Machine-learning estimates, not calculations

When rhombohedral RbTmO2(0001) covered by tetragonal Pt2Si(101) is calculated with estimated r²SCAN+rVV10 (remark: this method failed a lab check: work of separation), the ideal work of separation is 0.5 J/m2. When Cmcm CaAg(001) on Cmcm ScGe(010) is calculated with estimated r²SCAN+rVV10, the ideal work of separation is 1.3 J/m2. When hexagonal ZnO(10-10) covered by tetragonal CaHBr(001) is calculated with estimated r²SCAN+rVV10, the ideal work of separation is 0.3 J/m2. We ran estimated r²SCAN+rVV10 on trigonal Ti6O(0001) covered by hexagonal Ru(10-11) and found that its ideal work of separation is 6.4 J/m2. We ran estimated r²SCAN+rVV10 on cubic ZnTe(110) covered by tetragonal MoSi2(001) (remark: this method failed a lab check: work of separation) and found that its ideal work of separation is 0.9 J/m2. When Fm-3m Ni(110) on P63/mmc CuS(0001) is calculated with estimated r²SCAN+rVV10, the ideal work of separation is 2.9 J/m2. When rhombohedral MgPdF6(01-12) covered by orthorhombic HfGe2(010) is calculated with estimated r²SCAN+rVV10 (remark: this method failed a lab check: work of separation), the ideal work of separation is 4.7 J/m2. When hexagonal Co(0001) covered by cubic ZrMo2(111) is calculated with estimated r²SCAN+rVV10, the ideal work of separation is 4.7 J/m2.